Estimated by a model fitted to DFT

Formula & Method & Remark & Result \\
\hline
RuAl(100)/V$_3$Sb(100) interface & ML-predicted r2SCAN+rVV10 & - & work of separation (WoS) 5.64 J m⁻² \\
Pt(111)/SrHg(110) interface & ML-predicted r2SCAN+rVV10 & - & work of separation (WoS) 3.08 J m⁻² \\
Cmce CoGe2(201) on Cmcm LaRh(010) & ML-predicted r2SCAN+rVV10 & - & work of separation (WoS) 2.3 J m⁻² \\
Pd$_2$B(010)/InP(100) interface & ML-predicted r2SCAN+rVV10 & this method failed a lab check: work of separation & work of separation (WoS) 1.74 J m⁻² \\
Ni$_3$Ge(111)/Ag(111) interface & ML-predicted r2SCAN+rVV10 & - & work of separation (WoS) 2.61 J m⁻² \\
Cmcm CaPtO3(110) on Pnma NdGaO3(100) & ML-predicted r2SCAN+rVV10 & - & work of separation (WoS) 3.15 J m⁻² \\
V$_2$GaC(0001)/AgAlS$_2$(103) interface & ML-predicted r2SCAN+rVV10 & this method failed a lab check: work of separation & work of separation (WoS) 2.84 J m⁻² \\
interface between Cu$_3$Au(111) and OsO$_2$(110) & ML-predicted r2SCAN+rVV10 & this method has passed no lab check, and failed one on pairs that react & interfacial cleavage energy 1.71 J m⁻² \\
Nb$_{21}$S$_8$(100)/TiTe$_2$(0001) interface & ML-predicted r2SCAN+rVV10 & - & work of separation (WoS) 1.44 J m⁻² \\
Ca(111)/IrGe(001) interface & ML-predicted r2SCAN+rVV10 & - & work of separation (WoS) 2.62 J m⁻² \\
Ir$_2$P(100)/Ni$_3$P(100) interface & ML-predicted r2SCAN+rVV10 & - & work of separation (WoS) 4.42 J m⁻² \\
LaS(100)/BaZrO$_3$(100) interface & ML-predicted r2SCAN+rVV10 & this method failed a lab check: work of separation & work of separation (WoS) 1.7 J m⁻² \\